Machine-learning estimates, not calculations

Task: estimate the surrogate r²SCAN+rVV10 result for the palladium monogermanide (101)/YGe(001) interface.
Answer: W_sep 1.9 J/m²

Q: What does surrogate r²SCAN+rVV10 give for the palladium(111)/NdHg(100) interface?
A: The W_sep is 3.9 J/m².

Task: estimate the surrogate r²SCAN+rVV10 result for Pm-3m BaNbO3(110) on Fm-3m CrN(100) (remark: this method failed a lab check: work of separation).
Answer: W_sep 1.3 J/m²

Task: estimate the surrogate r²SCAN+rVV10 result for Pm-3n Nb3Sn(110) on I-4 Cu2ZnSnS4(001) (remark: this method failed a lab check: work of separation).
Answer: W_sep 3.7 J/m²

Q: What does surrogate r²SCAN+rVV10 give for the aluminum(100)/ruthenium diboride (110) interface?
A: The W_sep is 3 J/m².

Task: estimate the surrogate r²SCAN+rVV10 result for the strontium pyroborate (001)/monoclinic bismuth vanadate (010) interface.
Answer: W_sep 0.9 J/m²

Task: estimate the surrogate r²SCAN+rVV10 result for the Sr₂Nb₅O₉(001)/silver oxide (100) interface (remark: this method failed a lab check: work of separation).
Answer: W_sep 2.6 J/m²

Q: What does surrogate r²SCAN+rVV10 give for the HfIr₃(100)/Ir₂Si(001) interface?
A: The W_sep is 5 J/m².

Task: estimate the surrogate r²SCAN+rVV10 result for the Ag₃Sn(100)/silver gallium sulfide (110) interface (remark: this method failed a lab check: work of separation).
Answer: W_sep 0.8 J/m²

Task: estimate the surrogate r²SCAN+rVV10 result for silver(111) deposited on YLF(101) (scheelite structure) (remark: this method failed a lab check: a work of adhesion's change between two substrates).
Answer: W_sep 0.4 J/m²

Q: What does surrogate r²SCAN+rVV10 give for the BaNb₄O₆(100)/silver gallium selenide (110) interface (remark: this method failed a lab check: work of separation)?
A: The W_sep is 1.5 J/m².

Q: What does surrogate r²SCAN+rVV10 give for the Mn₃Ga(001)/cesium auride (100) interface (remark: this method failed a lab check: work of separation)?
A: The W_sep is 1.2 J/m².

Q: What does surrogate r²SCAN+rVV10 give for the YZn(111)/TiRu(111) interface?
A: The W_sep is 3.8 J/m².

Task: estimate the surrogate r²SCAN+rVV10 result for Fd-3m LaNi2(111) on P63/m Ca5P3O12F(0001) (remark: this method failed a lab check: work of separation).
Answer: W_sep 0.9 J/m²

Task: estimate the surrogate r²SCAN+rVV10 result for the titanium aluminide (001)/phosphorus pentoxide (100) interface (remark: this method failed a lab check: work of separation).
Answer: W_sep 0.7 J/m²

Task: estimate the surrogate r²SCAN+rVV10 result for titanium aluminide (101) deposited on niobium carbide (001) (rock salt structure) (remark: this method has passed no lab check, and failed one on pairs that react).
Answer: W_sep 2.8 J/m²

Task: estimate the surrogate r²SCAN+rVV10 result for Im-3m Nb(110) on Pm-3m ScPt3(111).
Answer: W_sep 4.5 J/m²

Q: What does surrogate r²SCAN+rVV10 give for the TmTl(111)/molybdenum trioxide (100) interface (remark: this method failed a lab check: work of separation)?
A: The W_sep is 3.3 J/m².

Q: What does surrogate r²SCAN+rVV10 give for P-3m1 Ta2C(0001) on F-43m InAs(110) (remark: this method failed a lab check: work of separation)?
A: The W_sep is 2.6 J/m².

Task: estimate the surrogate r²SCAN+rVV10 result for rhodium(001) deposited on yttrium phosphate (100) (zircon structure) (remark: this method failed a lab check: a work of adhesion's change between two substrates).
Answer: W_sep 1 J/m²

Q: What does surrogate r²SCAN+rVV10 give for P6/mmm TaB2(0001) on Pm-3m YbHg(110)?
A: The W_sep is 3 J/m².

Q: What does surrogate r²SCAN+rVV10 give for the Ta₂Te₃(201̄)/NbGa₃(112) interface?
A: The W_sep is 0.8 J/m².

Q: What does surrogate r²SCAN+rVV10 give for R-3m PdCoO2(01-15) on P63/mmc Hf(10-11)?
A: The W_sep is 5 J/m².

Q: What does surrogate r²SCAN+rVV10 give for the lithium nitride (101̄0)/cubic strontium zirconate (100) interface?
A: The W_sep is 1.9 J/m².

Q: What does surrogate r²SCAN+rVV10 give for gallium(010) deposited on hafnium oxide (1̄11) (baddeleyite structure) (remark: this method failed a lab check: a work of adhesion's change between two substrates)?
A: The W_sep is 1 J/m².

Task: estimate the surrogate r²SCAN+rVV10 result for Pnma PdSi(111) on P63/mmc Er(0001).
Answer: W_sep 3.5 J/m²

Task: estimate the surrogate r²SCAN+rVV10 result for the Ti₃Ge(110)/magnesium ditelluride (110) interface (remark: this method failed a lab check: work of separation).
Answer: W_sep 2.1 J/m²

Task: estimate the surrogate r²SCAN+rVV10 result for the AuSn(101̄0)/LaPd₃(100) interface.
Answer: W_sep 2.6 J/m²

Q: What does surrogate r²SCAN+rVV10 give for the SrPd₂(111)/Ag₂SiS₃(001) interface (remark: this method failed a lab check: work of separation)?
A: The W_sep is 1.7 J/m².

Q: What does surrogate r²SCAN+rVV10 give for Fm-3m Pb(110) on Pmmn Cu3Al(100)?
A: The W_sep is 1.6 J/m².

Task: estimate the surrogate r²SCAN+rVV10 result for the zinc(101̄0)/A15 tungsten(110) interface.
Answer: W_sep 3.7 J/m²

Task: estimate the surrogate r²SCAN+rVV10 result for the FeNi₃(110)/ruthenium dioxide (100) interface.
Answer: W_sep 3.2 J/m²